Within ML-HSE06, Ge₀.₂₈Si₀.₀₆Te₀.₆₆ glass (remark: a learned potential made the glass) is found to have an estimated gap without tail states of 1.28 eV. Si₀.₁₄Te₀.₈₆ glass was studied in ML-r2SCAN+D3 (remark: a learned potential made the glass), where its formation energy equals 0.08 eV/atom. Within ML-r2SCAN+rVV10, Na₃GdH₆(010) (P2₁/c, no. 14) is found to have a surface energy of 0.48 J/m². Ag18Bi5WSe18 (P3) (at 300 K) was studied in ML-r2SCAN, where its isotopically pure lattice thermal conductivity equals 0.300 W/(m K). Within ML-r2SCAN, amorphous SiO2/HfO2 with an oxide layer of 75% Dy and 25% Nd (remark: a learned potential made the glass; this method failed a lab check; the HfO2 is largely crystalline) is found to have a threshold shift of -0.440 V. SrTiVO₅ (C2/c, no. 15) was studied in ML-r2SCAN+U, where its electron effective mass equals 1.34 electron masses. Within ML-r2SCAN with HSE06 band edges, Ag_As in Ag₂AsS₂ (Pc, no. 7) (in the growth regime where the defect forms most readily) (remark: further charges may be stable) is found to have a formation energy with Fermi level in mid gap of 0.88 eV. Within ML-r2SCAN with HSE06's shift, amorphous Y16Ag4Se64S16 (remark: a learned potential made the glass; this method failed a lab check) is found to have an estimated Tauc gap of 1.39 eV. Within ML-r2SCAN with HSE06 band edges, NbN in contact with Si(100), with segregated Ti (remark: this method failed a lab check) is found to have an electron barrier of 0.49 eV. the LaAlO₃–YLuO₃ heterointerface on BaTiO₃(001) was studied in an ML model of a dielectric-dependent hybrid+SOC (remark: this method failed a lab check), where its electron barrier from the first layer into the second equals 1.35 eV. Co₆GeIr (Pmma, no. 51) was studied in ML-r2SCAN, where its plasma frequency equals 4.31 eV. SrCaMgTeO6 (P21) was studied in ML-r2SCAN, where its bulk modulus equals 136 GPa.